Estimated by a model fitted to DFT

According to estimated r2SCAN+rVV10, a film of Cmcm TiSi₂(010) on P2₁2₁2 Pd₇Se₄(100) has a work of separation per unit area of 3.3 J m-2.
At the estimated r2SCAN+rVV10 level, a film of I4̄2d CuGaSe₂(101) on P4/nmm NdSF(001) shows a work of separation per unit area of 0.39 J m-2.
According to estimated r2SCAN+rVV10, R-3m CaCN2(11-20) on P63/mmc BN(0001) has a work of separation per unit area of 0.35 J m-2.
According to estimated r2SCAN+rVV10, P213 PtAl(110) on F-43m InAs(110) (remark: this method failed a lab check: work of separation) has a work of separation per unit area of 1.68 J m-2.
According to estimated r2SCAN+rVV10, P21/c Ca3WO6(10-1) on P21/c Ba2TiO4(001) has a work of separation per unit area of 1.34 J m-2.
According to estimated r2SCAN+rVV10, a film of P3̄m1 MgI₂(011̄1) on R3̄ CaSnO₃(011̄2) has a work of separation per unit area of 0.81 J m-2.
At the estimated r2SCAN+rVV10 level, a film of F4̄3m CdSe(110) on Fm3̄m GeTe(100) shows a work of separation per unit area of 0.51 J m-2.
According to estimated r2SCAN+rVV10, Os(0001) on MoO2(100) (tugarinovite structure) (remark: this method has passed no lab check, and failed one on pairs that react) has an interface separation energy of 2.13 J m-2.
At the estimated r2SCAN+rVV10 level, a film of Fm3̄m Al(100) on P4/mbm Mo₃B₂(100) shows a work of separation per unit area of 3.93 J m-2.
At the estimated r2SCAN+rVV10 level, a film of Pm3̄m NbO(100) on Fm3̄m LaS(100) shows a work of separation per unit area of 2.2 J m-2.
At the estimated r2SCAN+rVV10 level, a film of Pnma NiGe(001) on Pnma TiSi(210) shows a work of separation per unit area of 2.3 J m-2.
At the estimated r2SCAN+rVV10 level, a film of R3̄m LiPb(101̄1) on P6₃/mmc Pt₂Si₃(0001) shows a work of separation per unit area of 2.02 J m-2.
At the estimated r2SCAN+rVV10 level, a film of Pm3̄m MgAg(100) on F4̄3m InP(110) (remark: this method failed a lab check: work of separation) shows a work of separation per unit area of 1.3 J m-2.
According to estimated r2SCAN+rVV10, Pm-3m HfRu(100) on Fm-3m Ir(111) has a work of separation per unit area of 5.9 J m-2.
According to estimated r2SCAN+rVV10, a film of P4/mbm Hf₃Si₂(110) on Im3̄m Nb(110) has a work of separation per unit area of 4.18 J m-2.
According to estimated r2SCAN+rVV10, Be(0001) on Sb2O3(100) (valentinite structure) (remark: this method failed a lab check: a work of adhesion's change between two substrates) has an interface separation energy of 0.25 J m-2.
At the estimated r2SCAN+rVV10 level, Sb₂O₃(100) (valentinite structure) covered by Zn(0001) (remark: this method failed a lab check: a work of adhesion's change between two substrates) shows an interface separation energy of 0.19 J m-2.
According to estimated r2SCAN+rVV10, a film of P6₃/mmc Dy(101̄1) on Im3̄m Na(110) has a work of separation per unit area of 0.95 J m-2.
At the estimated r2SCAN+rVV10 level, a film of R3̄m PdCoO₂(011̄2) on R3̄m B₆As(101̄1) (remark: this method failed a lab check: work of separation) shows a work of separation per unit area of 2.36 J m-2.
At the estimated r2SCAN+rVV10 level, a film of Cmcm ScGe₂(021) on R3̄m RbHoSe₂(101̄4) (remark: this method failed a lab check: work of separation) shows a work of separation per unit area of 0.6 J m-2.
According to estimated r2SCAN+rVV10, a film of Pnma SrY₂O₄(001) on Fm3̄m SrF₂(111) has a work of separation per unit area of 0.89 J m-2.
At the estimated r2SCAN+rVV10 level, a film of Im3̄m Ra(100) on C2/m NbSb₂(201̄) shows a work of separation per unit area of 1.33 J m-2.
At the estimated r2SCAN+rVV10 level, Cr(110) on BN(110) (zinc blende structure) (remark: this method failed its lab check) shows an interface separation energy of 3.18 J m-2.
According to estimated r2SCAN+rVV10, a film of P6₃/mmc Mo₂GaC(0001) on R3̄m HgIn(101̄4) has a work of separation per unit area of 2.91 J m-2.
According to estimated r2SCAN+rVV10, a film of I4/mmm Dy₂O₂Te(102) on P3̄m1 Ho₂O₂Se(011̄1) has a work of separation per unit area of 0.89 J m-2.
At the estimated r2SCAN+rVV10 level, Pb(111) on TiO2(001) (anatase structure) (remark: this method failed a lab check: a work of adhesion's change between two substrates) shows an interface separation energy of 0.54 J m-2.
According to estimated r2SCAN+rVV10, a film of Pnma NiSi(111) on Fm3̄m NdTe(100) has a work of separation per unit area of 2.01 J m-2.
At the estimated r2SCAN+rVV10 level, Fm-3m Ni(111) on P63/mmc Ti(10-11) shows a work of separation per unit area of 5.22 J m-2.
According to estimated r2SCAN+rVV10, a film of I4̄2d CdSnP₂(110) on Fm3̄m TbN(100) has a work of separation per unit area of 0.91 J m-2.
At the estimated r2SCAN+rVV10 level, Fm-3m Ag(110) on F-43m LiZnP(110) (remark: this method failed a lab check: work of separation) shows a work of separation per unit area of 1.4 J m-2.
At the estimated r2SCAN+rVV10 level, a film of R3̄m Sb(0001) on Fm3̄m Pt(100) shows a work of separation per unit area of 2.55 J m-2.
At the estimated r2SCAN+rVV10 level, R-3 Ba2BiSbO6(01-12) on Fm-3m KF(100) shows a work of separation per unit area of 0.49 J m-2.